- Ba3Fe4O12 (space group Im-3m), neutral Fe vacancy, Fe-rich: ML-r2SCAN defect formation enthalpy ΔH_f 5.80 eV